Estimates from a network trained on simulations for known or invented materials (not calculations)

[ML-r2SCAN+rVV10] LaFe₈Pd in No. 146: shear modulus μ = 48.7 GPa
[ML-r2SCAN] (0001) Na₈CeO₆ surface in No. 148: ionization energy = 2.73 eV
[ML-r2SCAN] Zn₂SnO₄ (zinc orthostannate) in No. 74, (110)-oriented surface, from the bulk band edges: ionization energy = 6.13 eV
[ML-HSE06] SeMo₂O₆ in No. 14: static relative permittivity = 20.7
[ML-r2SCAN with HSE06 band edges] SiIrSe in P21, Se vacancy, in the growth that favours it most (remark: further charges may be stable): E_form (EF at midgap) = 2.68 eV
[ML-HSE06 + spin-orbit coupling] AlAs₀.₅₆₂₅Sb₀.₄₃₇₅/GaAs₀.₂₅Sb₀.₇₅ interface on CdS₀.₄₃₇₅Se₀.₅₆₂₅(110) (remark: this method failed a lab check): CBM of GaAs₀.₂₅Sb₀.₇₅ relative to AlAs₀.₅₆₂₅Sb₀.₄₃₇₅ = -0.37 eV
[ML-r2SCAN] MgZrPd2Zn2 in P-3m1: ħω_p = 5.28 eV
[ML-r2SCAN] (001) Mg₂Ti₃O₈ surface in No. 12, from the bulk band edges: ionization energy = 7.20 eV
[ML-r2SCAN] Am₃CoO in No. 62: compression modulus = 60 GPa
[ML-HSE06] NiSCl in No. 59: estimated Eg = 0.00 eV
[ML-r2SCAN] ScNb₂CrGa₄Si₃ in No. 166: formation enthalpy = -0.40 eV/atom
[ML-r2SCAN+rVV10] C₁₃H₁₉ClO₃ in No. 4: me* = 8.3 mₑ
[ML-HSE06 + spin-orbit coupling] In₀.₁₂₅Al₀.₃₇₅Ga₀.₅As/In₀.₅Al₀.₅As interface on InP(001) (remark: this method failed a lab check): CBM of In₀.₅Al₀.₅As relative to In₀.₁₂₅Al₀.₃₇₅Ga₀.₅As = 0.00 eV
[ML-r2SCAN+rVV10 with HSE06 band edges] hexagonal YSi₂(10-11)/cubic perovskite RbGeI₃(100) (remark: this method failed a lab check): Schottky barrier Φn = 0.44 eV
[ML-r2SCAN+rVV10 with HSE06 band edges] 3C-Ag(110)/foordite SnNb₂O₆(100) (remark: this method failed a lab check): Schottky barrier Φn = 0.60 eV
[ML-r2SCAN and HSE06] Cs₂Hf₇O₁₅ in No. 12: optical permittivity ε_opt = 3.46
[ML-r2SCAN+rVV10, quasi-harmonic to first order] CaGeSe₂ in No. 166: mean linear thermal expansion coefficient at 300 K from r2SCAN = 22.0 ppm/°C
[ML-r2SCAN] Pt3Zn on Si(111), with segregated Sb: γ_int = -1.11 J/m^2
[ML-r2SCAN+rVV10] Pt₂Zn₃S₄ in No. 194: formation enthalpy = -0.57 eV/atom
[ML-r2SCAN] (100) Y₃AgAl₃Ge₂ surface in No. 5: WF = 3.71 eV
[ML-r2SCAN+rVV10] a-Ti–Zn–Sn–Si–O (13 at.% Ti, 11.1 at.% Zn, 7 at.% Sn, 5.9 at.% Si and 63 at.% O) (remark: a learned potential made the glass): density = 4.67 g/cm3
[ML-r2SCAN with HSE06 band edges] V₂AlC on top of InAs(100) (remark: this method failed a lab check): Schottky barrier Φn = -0.48 eV
[an ML model of a dielectric-dependent hybrid + spin-orbit coupling] β-Al₀.₅In₀.₂₅Ga₁.₂₅O₃/β-Al₁.₂₅Ga₀.₇₅O₃ interface on β-Al₁.₅Ga₀.₅O₃(010) (remark: this method failed a lab check): CBM of β-Al₁.₂₅Ga₀.₇₅O₃ relative to β-Al₀.₅In₀.₂₅Ga₁.₂₅O₃ = 1.23 eV
[ML-DD-RSH-CAM] Zr₂CdAg₄HgSe₂S₆ in No. 8, gadolinium atom occupying a mercury lattice site (Gd_Hg) (remark: further charges may be stable; 4f levels left out): donor level (+1/0) above Ev = 1.75 eV
[ML-r2SCAN+rVV10] CaGdHg₂ in No. 225: compression modulus = 56 GPa
[ML-r2SCAN] Nd4Fe6Cu2S5 in R3m (remark: without LO-TO splitting): maximum zone-center phonon frequency (no LO-TO splitting) = 366 cm^-1
[ML-r2SCAN] a-Si–Al–O–N (27.6 at.% Si, 9.2 at.% Al, 51.9 at.% O and 11.4 at.% N) (remark: a learned potential made the glass): static k value = 5.44
[ML-r2SCAN+rVV10] CuPd(110) deposited on Mo₂N(101) (remark: this method failed a lab check): W_sep = 3.21 J/m^2
[ML-r2SCAN on a learned potential's paths] HfZrO₄ (HZO) in No. 2, vacancy-mediated oxygen self-diffusion, ion charge: -2, path: the easiest: migration barrier Em = 0.80 eV
[ML-r2SCAN] KGaO2 in Pbca: estimated Eg = 3.82 eV
[ML-r2SCAN+rVV10 with HSE06 band edges] CdS (cadmium sulphide) in No. 186, arsenic atom occupying a sulfur lattice site (As_S) (remark: further charges may be stable): acceptor level (0/-1) above Ev = 1.09 eV
[ML-HSE06] Ba₃NiTa₂O₉ (barium nickel tantalate) in No. 164, (01-12)-oriented surface, from the bulk band edges: ionization energy = 6.37 eV